According to ML-r2SCAN meta-GGA, rhombohedral Co3 Ga16 Li1 Mg8 [#148] has a spectral reflectance R(λ) at 650 nm of 67.1 %. According to ML-r2SCAN meta-GGA, tetragonal Ge1 Mn2 N1 Rh1 [#123] has a spectral reflectance R(λ) at 650 nm of 54.6 %. At the ML-r2SCAN+rVV10 level, tetragonal Ca2 Sc2 Te5 Y1 Zn1 [#115] shows a spectral reflectance R(λ) at 650 nm of 18.2 %. According to ML-r2SCAN+rVV10, orthorhombic Ga1 N1 Zr2 [#62] has a spectral reflectance R(λ) at 650 nm of 51.5 %.